{"compound": "Si(110)/Ti2Cu3 interface", "method": "ML-r2SCAN with HSE06 band edges", "remark": "this method failed a lab check", "electron barrier [eV]": 0.37}
{"compound": "BP(001)/Au3In interface", "method": "ML-r2SCAN with HSE06 band edges", "remark": "this method failed a lab check", "electron barrier [eV]": 1.17}
{"compound": "GaP(110)/TiRu interface", "method": "ML-r2SCAN with HSE06 band edges", "remark": "this method failed a lab check", "electron barrier [eV]": 1.08}
{"compound": "c-BN(110)/MoSi2 interface", "method": "ML-r2SCAN with HSE06 band edges", "remark": "this method failed a lab check", "electron barrier [eV]": 2.94}
{"compound": "α-Ga2O3(11-20)/La2Ni3 interface", "method": "ML-r2SCAN with HSE06 band edges", "remark": "this method failed a lab check", "electron barrier [eV]": 0.25}
{"compound": "4H-SiC(0001)/PdTe interface", "method": "ML-r2SCAN with HSE06 band edges", "remark": "this method failed a lab check", "electron barrier [eV]": 1.23}
{"compound": "ZnTe(110)/NiAs2 interface", "method": "ML-r2SCAN with HSE06 band edges", "remark": "this method failed a lab check", "electron barrier [eV]": 1.31}
{"compound": "4H-SiC(000-1)/Rh3Te2 interface", "method": "ML-r2SCAN with HSE06 band edges", "remark": "this method failed a lab check", "electron barrier [eV]": 1.35}
{"compound": "4H-SiC(000-1)/NbIr3 interface", "method": "ML-r2SCAN with HSE06 band edges", "remark": "this method failed a lab check", "electron barrier [eV]": 1.10}
{"compound": "WRh3 on Si(001)", "method": "ML-r2SCAN with HSE06 band edges", "remark": "this method failed a lab check", "electron barrier [eV]": 0.61}
{"compound": "YRh2 on Ge(001)", "method": "ML-r2SCAN with HSE06 band edges", "remark": "this method failed a lab check", "electron barrier [eV]": 0.37}
{"compound": "Hf5Si3 on AlN(10-10)", "method": "ML-r2SCAN with HSE06 band edges", "remark": "this method failed a lab check", "electron barrier [eV]": 2.38}
{"compound": "CdS(0001)/ScIr interface", "method": "ML-r2SCAN with HSE06 band edges", "remark": "this method failed a lab check", "electron barrier [eV]": -0.21}
{"compound": "β-Ga2O3(010)/Ti3SiC2 interface", "method": "ML-r2SCAN with HSE06 band edges", "remark": "this method failed a lab check", "electron barrier [eV]": 0.11}
{"compound": "In2AsP(001)/HfPt3 interface", "method": "ML-r2SCAN with HSE06 band edges", "remark": "this method failed a lab check", "electron barrier [eV]": 0.04}
{"compound": "diamond(001)/TiPt3 interface", "method": "ML-r2SCAN with HSE06 band edges", "remark": "this method failed a lab check", "electron barrier [eV]": 4.29}
{"compound": "4H-SiC(0001)/TiGa3 interface", "method": "ML-r2SCAN with HSE06 band edges", "remark": "this method failed a lab check", "electron barrier [eV]": 1.24}
{"compound": "3C-SiC(001)/VIr3 interface", "method": "ML-r2SCAN with HSE06 band edges", "remark": "this method failed a lab check", "electron barrier [eV]": 0.76}
{"compound": "La2Ni3 on Si(001)", "method": "ML-r2SCAN with HSE06 band edges", "remark": "this method failed a lab check", "electron barrier [eV]": 0.31}
{"compound": "PtSn on Si(111), with segregated F", "method": "ML-r2SCAN with HSE06 band edges", "remark": "this method failed a lab check", "electron barrier [eV]": 0.68}
{"compound": "AlGaAs2(110)/Ta2C interface", "method": "ML-r2SCAN with HSE06 band edges", "remark": "this method failed a lab check", "electron barrier [eV]": 0.58}
{"compound": "InAlAs2(110)/HfIr3 interface", "method": "ML-r2SCAN with HSE06 band edges", "remark": "this method failed a lab check", "electron barrier [eV]": 0.50}
{"compound": "Ga2AsP(001)/VN interface", "method": "ML-r2SCAN with HSE06 band edges", "remark": "this method failed a lab check", "electron barrier [eV]": 1.22}
{"compound": "AlAs(001)/Ti2Pd3 interface", "method": "ML-r2SCAN with HSE06 band edges", "remark": "this method failed a lab check", "electron barrier [eV]": 0.86}